A fitted model's guesses for real and hypothetical materials

With ML-r²SCAN, we obtain for Hf at infinite dilution in gold a heat of solution ΔH$_{sol}$ from the pure element of -1.80 eV.
Calculations on Al-Ta-Si-O glass (cation ratio Al:Ta:Si = 75:16:9) with an ML model of a learned potential yield a density of 3.92 g/cm3.
With ML-r2SCAN, over all directions, we obtain for SrInIO6 (P-31c) an average electron effective mass of 0.50 m₀.
With ML-r²SCAN, we obtain for the Rh/H-terminated diamond(001) interface an interfacial energy σ of 2.62 J/m².
Calculations on Sc$_{2}$LuC$_{2}$ (P4/mmm, No. 123) with ML-r²SCAN yield a predicted band-gap energy of 0.00 eV.
With ML-r²SCAN, we obtain for yttrium arsenate (Cmcm, No. 63) a high-frequency dielectric constant ε$_{∞}$ (r2SCAN) of 3.15.
Calculations on Cr$_{3}$Rh$_{2}$O$_{12}$ (Cm, No. 8) with ML-r2SCAN+U yield a predicted band-gap energy of 0.53 eV.
With ML-r2SCAN+rVV10 with HSE06 band edges, we obtain for PdBi$_{2}$/ML BiOI (remark: this method failed a lab check) an n-type SBH of -0.48 eV.